ML estimates for known or invented materials (not first-principles results):

At the ML-r2SCAN+U level, rhombohedral YSbO3 in R-3, rhombohedral shows a shear modulus of elasticity of 18.3 GPa.